Fe2O3(100) slab (Pbcn), from the bulk band edges / ML-HSE06 hybrid DFT / ionization potential 6.62 eV
amorphous B50Al50 oxynitride with 21% N / ML-r²SCAN+rVV10 (remark: a learned potential made the glass) / ΔE_form -2.45 eV/atom
crystalline Pt3Al on amorphous ZrO2 / ML-r2SCAN meta-GGA (remark: a learned potential made the glass) / unrelaxed W_ad 1.94 J m⁻²
amorphous Ti89Mg11 oxide / ML-r²SCAN with HSE06's shift (remark: a learned potential made the glass; this method failed a lab check) / estimated optical gap E_opt from Tauc extrapolation 4.04 eV
Sn2Mg3Se7 (Pbam) / ML-HSE06 hybrid DFT / estimated electronic band gap 1.10 eV
ordered HfSe0.5S1.5 (Cm), selenium vacancy, in the growth regime where the defect forms most readily / ML-r²SCAN+rVV10 with HSE06 band edges (remark: further charges may be stable) / defect formation enthalpy with the Fermi energy at midgap 1.17 eV
amorphous Nb61Te17Ta15N7 oxide / ML-r²SCAN+rVV10 (remark: a learned potential made the glass) / ΔE_form -2.56 eV/atom
a-Se0.67Ga0.22Te0.11 / ML-r²SCAN+rVV10 (remark: a learned potential made the glass) / E 20.9 GPa
LaNdCr8Ag2O28 (Cmc21) / ML-HSE06 hybrid DFT (remark: 4f levels left out) / estimated electronic band gap 2.67 eV
Ru2TiO6(010) slab (Cmmm) / ML-DFT (PBEsol) / surface formation energy 0.93 J m⁻²
SrZrxTi1−xO3 (x = 0.25)/SrGeO3 heterojunction on a (001) K0.5Ag0.5NbO3 substrate / an ML model of a dielectric-dependent hybrid with spin–orbit coupling (remark: this method failed a lab check) / CBM of SrGeO3 relative to SrZr0.25Ti0.75O3 -1.46 eV
film of 413 MAX phase AlTi4N3 (0001) on tetragonal Cu2HgSiTe4 (110), fit 3 / ML-r²SCAN+rVV10 with HSE06 band edges (remark: this method failed a lab check) / E_c − E_F at the interface 0.31 eV